| Crystal | Space group | Theory | Enthalpy of formation [eV per atom] |
|---|---|---|---|
| Ca3Mo4Mn(TeO4)8 | C2/m | ML-r2SCAN+U | -1.78 |
| Al4 C2 Ga9 Ge3 Si1 | No. 107 | ML-r²SCAN | 0.05 |